Surrogate-model predictions for known or invented materials (not calculations)

According to ML-r²SCAN+rVV10, PtCr2Se6 [C2/m] has a maximum plasma frequency of 2.99 eV.

According to ML-r2SCAN meta-GGA, LaY2In [Cmcm] has a maximum plasma frequency of 2.24 eV.

According to ML-r2SCAN meta-GGA, La5Pt2Cu [I4/mcm] has a maximum plasma frequency of 2.47 eV.

According to ML-r2SCAN meta-GGA, LaIr3B2 [Pbcm] has a maximum plasma frequency of 4.56 eV.

At the ML-r2SCAN meta-GGA level, Mn3Si6Ge2 [C2/m] shows a maximum plasma frequency of 2.32 eV.

According to ML-r2SCAN meta-GGA, MgFe3Cu12Ni6Pd2 [P6/mmm] has a maximum plasma frequency of 5.04 eV.

At the ML-r2SCAN meta-GGA level, Ba3Al2GeSi [Imm2] shows a maximum plasma frequency of 2.82 eV.

At the ML-r2SCAN meta-GGA level, BaCaGe3 [Cmcm] shows a maximum plasma frequency of 4.02 eV.

At the ML-r²SCAN+rVV10 level, KZr2GeTe2 [R-3m] shows a maximum plasma frequency of 3.45 eV.

According to ML-r2SCAN meta-GGA, La4GaAl3 [Pmm2] has a maximum plasma frequency of 2.63 eV.

According to ML-r²SCAN+rVV10, AgIn3Se4 [I4/mmm] has a maximum plasma frequency of 4.90 eV.

According to ML-r2SCAN meta-GGA, VRuPd [P4/nmm] has a maximum plasma frequency of 5.33 eV.

According to ML-r2SCAN meta-GGA, Pt2Mn3 [P-3m1] has a maximum plasma frequency of 4.05 eV.

According to ML-r2SCAN meta-GGA, CaCo2Cu3Sn4Pt5 [Pc] has a maximum plasma frequency of 3.61 eV.

At the ML-r2SCAN meta-GGA level, S3Ni2Ac2Si4 [Immm] shows a maximum plasma frequency of 3.01 eV.

At the ML-r²SCAN+rVV10 level, Au2SbSe3 [P-1] shows a maximum plasma frequency of 3.20 eV.

At the ML-r2SCAN meta-GGA level, Ca8Cu2Ba [C2/m] shows a maximum plasma frequency of 2.48 eV.

At the ML-r2SCAN meta-GGA level, Ca6MgIn5 [Cmmm] shows a maximum plasma frequency of 5.01 eV.

According to ML-r2SCAN meta-GGA, Na3Os5Pb2 [P-3] has a maximum plasma frequency of 3.25 eV.

At the ML-r2SCAN meta-GGA level, Tb3HfPt2 [P4mm] shows a maximum plasma frequency of 3.83 eV.

At the ML-r2SCAN meta-GGA level, BaNi5P2 [Immm] shows a maximum plasma frequency of 3.55 eV.

According to ML-r2SCAN meta-GGA, La2Pd3P [Fmmm] has a maximum plasma frequency of 2.46 eV.

According to ML-r2SCAN meta-GGA, Re7MnB16 [Pmma] has a maximum plasma frequency of 3.73 eV.

At the ML-r2SCAN meta-GGA level, F2PtGa3 [Pmm2] shows a maximum plasma frequency of 6.17 eV.

At the ML-r2SCAN meta-GGA level, Li3MgGa2 [P4/mmm] shows a maximum plasma frequency of 7.44 eV.

At the ML-r2SCAN meta-GGA level, Rh3PdB2 [C2/m] shows a maximum plasma frequency of 4.63 eV.

At the ML-r2SCAN meta-GGA level, K2CeU2S6 [C2/m] shows a maximum plasma frequency of 0.49 eV.

According to ML-r2SCAN meta-GGA, SrHfZn4 [Immm] has a maximum plasma frequency of 4.66 eV.

At the ML-r2SCAN meta-GGA level, LaScRe2Ni2 [Pm] shows a maximum plasma frequency of 3.36 eV.

According to ML-r2SCAN meta-GGA, Nb3Pt2Al3 [Pmmm] has a maximum plasma frequency of 4.50 eV.

According to ML-r2SCAN meta-GGA, Na2PdZn9 [P4/mmm] has a maximum plasma frequency of 7.12 eV.

According to ML-r2SCAN meta-GGA, Hf3ZrAg12 [P4/mmm] has a maximum plasma frequency of 4.35 eV.